Estimates for ideal, clean interfaces

[ML-r2SCAN+rVV10] CrN(100) grown on CaCN2(01-12): work of separation = 0.9 J m-2
[ML-r2SCAN+rVV10] AuZn(110) grown on NdMg2(110): work of separation = 2.4 J m-2
[ML-r2SCAN+rVV10] ScPt3(111) grown on TaO2(101): work of separation = 3.2 J m-2
[ML-r2SCAN+rVV10] ZrGe2(021) grown on MoP(10-10): work of separation = 1.8 J m-2
[ML-r2SCAN+rVV10] MoSi2(001) grown on Ni2Si(100): work of separation = 4.3 J m-2
[ML-r2SCAN+rVV10] PrPt2(100) grown on YCo5(10-10): work of separation = 3.8 J m-2
[ML-r2SCAN+rVV10] rock-salt NbN(100) grown on CaGa2As2(11-20) (remark: this method failed a lab check: work of separation): work of separation = 1.2 J m-2
[ML-r2SCAN+rVV10] YGe(001) grown on MgAl2C2(10-11) (remark: this method failed a lab check: work of separation): work of separation = 1.2 J m-2